Estimates, from a fitted model

Columns: ML-estimated temperature of fusion [K]; ML-estimated incompressibility [GPa]; ML-estimated highest phonon frequency [THz]; ML-estimated Debye temperature [K]; ML-estimated thermal conductivity [W/(m K)]
Y2B5Pt14 is 1700 220 17.4 246 32
Cs4MgBr6 is 860 14 6.12 126 0.42
fluorine is 78 4.0 33.2 157 2.3
KScTaI3Cl6 is 680 13 11.3 133 0.60
Mg3Y is 1100 44 7.64 363 41
Na8ZrO6 is 1500 61 15.4 496 3.7
Fd-3m MgSn2 is 650 42 5.15 192 27
RbSeZrN is 1500 66 18.1 281 2.4
BeGeSb2 is 1000 61 14.9 310 21
Ca3.56Tm0.44Bi3 is 1600 42 6.03 186 0.9
LaHg0.98As0.02 is 1300 53 2.85 144 12
Pb0.22Cd0.78I2 is 700 17 4.37 115 0.41
CeIrO4 is 1900 220 20.2 384 7.6
MoPtSi is 1800 250 13.2 360 6.8
Rb3Ca3CuBr9Cl2 is 830 17 8.09 158 0.74
I4/mcm Sc2Pd is 1500 90 7.38 274 9